Estimates for ideal, clean interfaces

ML-r2SCAN+rVV10 gives gallium nitride (0001)A [P6$_3$mc] with a Sr$_2$Ru$_3$O$_{10}$(100) [C2/m] overlayer (remark: this method failed a lab check: work of separation) an interface separation energy of 1.74 J/m^2.
ML-r2SCAN+rVV10 predicts that Pd$_3$Sn(110) [Pm$\bar{3}$m] with a NbAu$_2$(10$\bar{1}$0) [P6/mmm] overlayer has an interface separation energy of 4.01 J/m^2.
ML-r2SCAN+rVV10 gives ZrIr$_3$(100) [Pm$\bar{3}$m] with a vanadium aluminum carbide (0001) [P6$_3$/mmc] overlayer an interface separation energy of 6.36 J/m^2.
ML-r2SCAN+rVV10 gives the nickel monosilicide (111)–lanthanum(001) interface (remark: this method has passed no lab check, and failed one on pairs that react) a work of interfacial separation per unit area of 2.92 J/m^2.
ML-r2SCAN+rVV10 predicts that MnIr(110) [P4/mmm] with a tungsten carbide (10$\bar{1}$0) [P$\bar{6}$m2] overlayer has an interface separation energy of 4.49 J/m^2.
ML-r2SCAN+rVV10 gives thorium(110) [Fm$\bar{3}$m] with a Nb$_2$Se(001) [C2/m] overlayer an interface separation energy of 1.81 J/m^2.
ML-r2SCAN+rVV10 predicts that 6H silicon carbide (0001)B with a Ti$_2$GaC(0001) [P6$_3$/mmc] overlayer (remark: this method failed a lab check: work of separation) has an interface separation energy of 6.44 J/m^2.
ML-r2SCAN+rVV10 predicts that Nb$_5$Se$_4$(110) [I4/m] with a NbRh$_3$(110) [Pm$\bar{3}$m] overlayer has an interface separation energy of 2.51 J/m^2.